Estimates for ideal, clean interfaces

Compound, Theory, Work of separation [J/m²]
Pm-3m CuAu3(110) on Fm-3m HfN(100), estimated r²SCAN+rVV10, 2.41
Co2FeGa(100) (Fm-3m)/Mo2B(001) (I4/mcm) interface, estimated r²SCAN+rVV10, 5.34